Neither calculated nor measured, every value below is a machine-learned model's estimate of what the named method would find. Some random noise has been added.

The value we adopt for the estimated hybrid DFT (HSE06) pair binding energy (neutral pair from neutral constituents, positive means attraction) of interstitial Ni next to interstitial Ta in zinc-blende SiGe (F-43m, an ordered alloy) is 1.3 eV.
Using estimated hybrid DFT (HSE06), we find that the complex binding energy (positive means attraction) for neutral defects for the H-Co pair (H_Ge–Co_i) in zinc-blende SiGe (ordered arrangement of the alloy atoms) is 3.6 eV.
In the case of a substitutional Mg atom at an interface site in the TaRu (relaxed from COD 1523017)/Si(111) stack (remark: an idealized interface), the dopant segregation energy (best interface site relative to the semiconductor interior, negative if the interface is preferred) from estimated DFT (r2SCAN) is -3.3 eV.
Note on a single Bi atom replacing Si at the plane of contact between Y and Si(111) (remark: an idealized interface): bulk-to-interface transfer energy (dopant energy at the best interface site minus that in the semiconductor) with estimated DFT (r2SCAN) is -2.3 eV.
If estimated DFT (r2SCAN) is used for V(110) deposited over 1.0e15 Ti atoms per square centimetre on V-terminated SrVO3(001) (remark: not checked against measurements), the resulting interfacial work of separation (both surfaces relaxed, impurity retained by the one that binds it more strongly) is about 3.8 J/m2.
In the estimated hybrid DFT (HSE06) description of a complex of a phosphorus monovacancy and phosphorus-site sulfur in zinc-blende GaP, the binding energy (> 0 is attractive) for neutral defects is 0.7 eV.
For the Li_Ge–Mg_Ge complex in zincblende SiGe (an ordered alloy), we find the estimated hybrid DFT (HSE06) pair binding energy for neutral pair from neutral constituents (positive = bound) to be about 2.09 eV.
In the case of a film of Zn(0001) on rutile-type TiO2(110) with a sheet density of 5.2e14 S atoms per cm² at the interface (remark: not checked against measurements), the relaxed adhesion energy (work per area to split the interface, minimized over which surface keeps the impurity) from estimated DFT (r2SCAN) is 0.8 J/m2.
The estimated hybrid DFT (HSE06) prediction for the E$_{bind}$ for neutral pair from neutral constituents (energy cost of separating the pair) of a Zn-on-Sn substitution neighboring a F-on-O substitution in α-SnO is 0.9 eV.
If estimated hybrid DFT (HSE06) is used for the Sc interstitial adjacent to a Bi-on-Se substitution in 2H-WSe₂, the resulting complex binding energy for neutral defects (energy cost of separating the pair) is 0.8 eV.
Here the binding energy (neutral defects, positive means attraction) for Na on Zn's site next to Si on Zn's site in zinc-blende ZnSe (F-43m) is given by estimated hybrid DFT (HSE06) as 2.8 eV.
The predicted binding energy E_b for neutral defects (> 0 is attractive) for a pair made of substitutional Co and the Mn interstitial in Ge, using estimated hybrid DFT (HSE06), is about 2.1 eV.
Going by estimated hybrid DFT (HSE06), the interstitial detachment energy (cost of moving the added interstitial far from the cluster, all species neutral) for the Cl_i defect attached to the TeV complex in elemental silicon-I should be 4.00 eV.
With the estimated r²SCAN+rVV10 functional, the work of separation (relaxed separated slabs minus the joined interface, per unit area, with the impurity on its preferred side) for the Tl(0001)/TaN-terminated ε-TaN-type TaN(11-21) interface after the addition of Al at an areal density of 12.4 nm^-2 (remark: this method has passed no lab check, and failed one on pairs that react) works out to 1.4 J/m2.
If estimated DFT (r2SCAN) is used for Ir(111) on Ta2O5(111) with Cl at 2.0 atoms per nm² between them (remark: not checked against measurements), the resulting relaxed adhesion energy (work per area to split the interface, minimized over which surface keeps the impurity) is 0.15 J/m2.
Evaluating the binding energy Eb (neutral pair from neutral constituents, positive means attraction) for Cr at an interstitial site complexed with a substitutional Sr impurity at the Ca site in fluorite CaF2 with estimated hybrid DFT (HSE06) gives 1.1 eV.
The table lists the estimated hybrid DFT (HSE06) binding energy (positive if they attract) (between neutral defects) for the (Al_Ce + v_O) complex in ceria (cerium dioxide) (Fm-3m) as 0.7 eV.
